Estimates for ideal, clean interfaces

When a film of Ge(111) [Fd-3m] on GaS(0001) [P6_3/mmc] is calculated with ML-predicted r²SCAN+rVV10, the ideal work of separation is 0.33 J m⁻². We ran ML-predicted r²SCAN+rVV10 on a film of As(0001) [R-3m] on Zr2InN(0001) [P6_3/mmc] and found that its ideal work of separation is 2.83 J m⁻². We ran ML-predicted r²SCAN+rVV10 on a film of ThN(111) [Fm-3m] on TaSb2(10-1) [C2/m] and found that its ideal work of separation is 2.25 J m⁻². When a film of SrZn2As2(0001) [P-3m1] on SiO2(110) [I-42d] is calculated with ML-predicted r²SCAN+rVV10, the ideal work of separation is 1.05 J m⁻². We ran ML-predicted r²SCAN+rVV10 on P4/mmm CoPt(101) on Fm-3m HgPo(110) and found that its ideal work of separation is 2.08 J m⁻². When a film of Sn(101) [I4_1/amd] on BaMoO4(101) [I4_1/a] is calculated with ML-predicted r²SCAN+rVV10 (remark: this method failed a lab check: work of separation), the ideal work of separation is 0.35 J m⁻². We ran ML-predicted r²SCAN+rVV10 on a film of ThNi2(10-11) [P6/mmm] on Ac(111) [Fm-3m] and found that its ideal work of separation is 2.27 J m⁻². We ran ML-predicted r²SCAN+rVV10 on a film of Cr(100) [Im-3m] on Mn2Au(001) [I4/mmm] and found that its ideal work of separation is 3.45 J m⁻². We ran ML-predicted r²SCAN+rVV10 on Pd(111) in contact with B-terminated MoB2(0001) (rhombohedral MoB2 structure) (remark: this method has passed no lab check, and failed one on pairs that react) and found that its ideal work of separation is 3.94 J m⁻². When a film of Ti2O3(11-20) [R-3c] on BaHCl(001) [P4/nmm] is calculated with ML-predicted r²SCAN+rVV10 (remark: this method failed a lab check: work of separation), the ideal work of separation is 0.76 J m⁻². We ran ML-predicted r²SCAN+rVV10 on a film of ScRh3(100) [Pm-3m] on Hf5Si3(10-10) [P6_3/mcm] and found that its ideal work of separation is 5.82 J m⁻². When a film of NbAu2(10-11) [P6/mmm] on Ta2GaC(0001) [P6_3/mmc] is calculated with ML-predicted r²SCAN+rVV10, the ideal work of separation is 4.65 J m⁻². We ran ML-predicted r²SCAN+rVV10 on a film of LaTe(100) [Fm-3m] on ScSi(010) [Cmcm] and found that its ideal work of separation is 0.93 J m⁻². We ran ML-predicted r²SCAN+rVV10 on a film of VTc(111) [Pm-3m] on Mo3Te4(10-11) [R-3] and found that its ideal work of separation is 2.39 J m⁻². We ran ML-predicted r²SCAN+rVV10 on a film of SrAg5(0001) [P6/mmm] on CdP2(110) [Pna2_1] (remark: this method failed a lab check: work of separation) and found that its ideal work of separation is 1.22 J m⁻². When a film of YPo(100) [Fm-3m] on Nb4N5(100) [I4/m] is calculated with ML-predicted r²SCAN+rVV10, the ideal work of separation is 2.28 J m⁻².